# Output of a DFT surrogate for real and hypothetical materials (not first-principles results)

ML-r2SCAN predicts that crystalline MoNbC2 on amorphous SiO2 (remark: a learned potential made the glass; this method failed a lab check) has an effective gate work function φ<sub>m</sub>,eff of 4.16 eV.
ML-r2SCAN predicts that the Au<sub>3</sub>Ag–amorphous Al<sub>2</sub>O<sub>3</sub> interface (remark: a learned potential made the glass; this method failed a lab check) has an effective gate work function φ<sub>m</sub>,eff of 4.66 eV.
ML-r2SCAN predicts that the AuW–amorphous Al<sub>2</sub>O<sub>3</sub> interface (remark: a learned potential made the glass; this method failed a lab check) has an effective gate work function φ<sub>m</sub>,eff of 4.56 eV.
ML-r2SCAN predicts that Mo3Sn on amorphous HfO2 (remark: a learned potential made the glass; this method failed a lab check) has an effective gate work function φ<sub>m</sub>,eff of 4.08 eV.
ML-r2SCAN predicts that the crystalline Ti<sub>3</sub>RhN<sub>4</sub>–amorphous HfSiO<sub>4</sub> interface, with 7 interfacial O atoms per nm² (remark: a learned potential made the glass; this method failed a lab check) has an effective gate work function φ<sub>m</sub>,eff of 5.95 eV.
ML-r2SCAN predicts that the crystalline Al<sub>3</sub>Ta–amorphous HfO<sub>2</sub> interface (remark: a learned potential made the glass; this method failed a lab check) has an effective gate work function φ<sub>m</sub>,eff of 3.63 eV.
ML-r2SCAN gives the Nb<sub>3</sub>W–amorphous SiO<sub>2</sub> interface (remark: a learned potential made the glass; this method failed a lab check) an effective gate work function φ<sub>m</sub>,eff of 3.95 eV.
ML-r2SCAN gives crystalline Ir3Cu on amorphous Al2O3 with 2 O/nm² between them (remark: a learned potential made the glass; this method failed a lab check) an effective gate work function φ<sub>m</sub>,eff of 5.49 eV.
ML-r2SCAN predicts that the largely disordered Tl–amorphous HfO<sub>2</sub> interface (remark: a learned potential made the glass; this method failed a lab check) has an effective gate work function φ<sub>m</sub>,eff of 3.89 eV.
ML-r2SCAN predicts that the Bi<sub>3</sub>Sc–amorphous ZrO<sub>2</sub> interface (remark: a learned potential made the glass; this method failed a lab check) has an effective gate work function φ<sub>m</sub>,eff of 3.77 eV.
ML-r2SCAN gives the crystalline Ta<sub>3</sub>RuN<sub>4</sub>–amorphous ZrO<sub>2</sub> interface (remark: a learned potential made the glass; this method failed a lab check) an effective gate work function φ<sub>m</sub>,eff of 4.41 eV.
ML-r2SCAN predicts that the crystalline Zr<sub>3</sub>OsC<sub>4</sub>–amorphous HfO<sub>2</sub> interface (remark: a learned potential made the glass; this method failed a lab check) has an effective gate work function φ<sub>m</sub>,eff of 4.26 eV.